Estimates, from a fitted model

For each compound: ML-estimated band gap [eV]; ML-estimated shear modulus [GPa]
Lu₀.₁O₄Tb₀.₉V is 3.59 52
Zn₂H₁₁As₂C₃N₂O₈ is 4.51 11.2
rhombohedral NaMg₂AuO₃F₂ (R32) is 2.87 48.1
Cs₃InF₆ is 7.50 11.6
BaAg2SnTe4 is 0.88 12.6
Zn2Ge2As3P is 1.44 42.2
Zn₁.₈₅Cu₀.₁₅TeMoO₇ is 3.63 23.6
Al0.5Cd0.5Sb0.1Te0.9 is 1.81 16.5
La₀.₁Ce₁.₉S₃ is 1.48 34.7
KAg₅(PO₄)₂ is 2.72 15.6
CdSe0.02S0.98 is 2.39 17.7
Pr₀.₉₅La₀.₀₅TaO₄ is 4.31 69
Sm(InS2)3 is 1.11 29.2
BaCu₂Ge₀.₂₁Sn₀.₇₉Se₄ is 1.60 20.9
Li₃H₅Se₄O₁₆ is 5.12 15.0
Ba₃YbTi₂O₉ is 3.65 73
RbYS₂O₆ is 5.79 17.1
phospham (PN₂H) is 5.99 57
Tl₂.₉Cs₀.₁AsO₄ is 3.00 8.8
cubic Rb₂AgVCl₆ (Fm-3m) is 2.33 10.0
Li₃AlO₃ is 7.19 59
cubic HoN₀.₆As₀.₄ (Fm-3m) is 1.06 83
KAs(SO₄)₂ is 5.40 15.8
In₂Tl₂S₅ is 1.94 17.0
B₀.₉Ga₀.₁Sb is 1.27 74
Sr₀.₁₁Pb₀.₈₉S is 0.98 27.9
Na4Ti3NbAs3O18 is 3.24 41.9
diphosphorus trisulfide (P₂S₃) is 3.11 11.0
Fe₀.₀₂₉₁S₂Pt₀.₉₄₀₉ is 0.89 35.8
EuFeBO4 is 2.16 55
Cr2Fe3Ge3O12 is 2.39 72
I19La3Sr6 is 3.69 8.5